Surrogate-model predictions

At the estimated HSE06 level, C substituting for Ge next to a N interstitial in germanium shows a complex binding energy, C_Ge(0) + N_i(0) → C_Ge–N_i(0) of 0.98 eV.
According to ML-predicted HSE06, the Ga-on-Si substitution immediately neighbouring Sr on the Si sublattice in diamond cubic Si has an energy released by the reaction Ga_Si(-1) + Sr_Si(+2) → Ga_Si–Sr_Si(+1) of 1.53 eV.
According to estimated HSE06, the B_C-Fe_i complex in cubic diamond (C) has a charge-conserving binding energy for B_C(-1) + Fe_i(+2) → B_C–Fe_i(+1) of 2.97 eV.
At the surrogate HSE06 level, F on O's site next to Mg on Y's site in cubic Y2O3 (Ia-3) shows a binding energy of the complex formed via F_O(+1) + Mg_Y(-1) → F_O–Mg_Y(0) of 0.66 eV.
At the ML-HSE06 level, interstitial Na directly beside Si occupying one O site in alpha-Al2O3 shows a binding energy (positive if they attract) (Si_O(+4) + Na_i(+1) → Si_O–Na_i(+5)) of -0.95 eV.
At the ML-estimated HSE06 level, K at an interstitial site and S substituting for C side by side in 4H-SiC (remark: shallow levels aren't counted) shows a ε(+2/+1) referenced to the valence band edge of 2.06 eV.
According to surrogate HSE06, a complex of potassium at a silicon site and interstitial chromium in α-quartz SiO2 has a binding energy for K_Si(0) + Cr_i(+2) → K_Si–Cr_i(+2) of 2.62 eV.
According to ML-predicted HSE06, the Sc_Al substitutional defect directly beside Zr at a site normally held by Al in w-AlN has a Fermi-level-dependent binding energy at the conduction band's bottom of 0.58 eV.
According to ML-estimated HSE06, Mo on Ga's site next to Te on O's site in β-Ga2O3 has a binding energy (positive if they attract) (Mo_Ga(+3) + Te_O(+2) → Mo_Ga–Te_O(+5)) of -1.26 eV.
According to ML-HSE06, Cl at an interstitial site and one Li atom in place of a host Cu atom side by side in cuprite Cu2O has a complex binding energy, Li_Cu(0) + Cl_i(0) → Li_Cu–Cl_i(0) of 0.52 eV.
At the ML-predicted HSE06 level, migration of interstitial cobalt in In2O3 (Ia-3) (bixbyite, charge 0) shows a kinetic barrier to long-range diffusion of 0.67 eV.
At the estimated HSE06 level, the V_O-Be_i complex in monoclinic HfO2 shows a binding energy associated with v_O(+2) + Be_i(+2) → v_O–Be_i(+4) of -0.74 eV.
According to estimated HSE06, Se on As's site next to interstitial N in cubic GaAs has a charge-conserving binding energy for Se_As(+1) + N_i(-1) → Se_As–N_i(0) of 0.69 eV.
At the ML-predicted HSE06 level, the Cl_i-Ni_i pair in wurtzite ZnO shows a binding energy (positive if they attract) (between neutral defects) of 0.29 eV.
According to ML-HSE06, a Be_Ti substitution next to substitutional Na on the Ti sublattice in anatase TiO2 has a binding energy associated with Be_Ti(-2) + Na_Ti(-1) → Be_Ti–Na_Ti(-3) of 0.78 eV.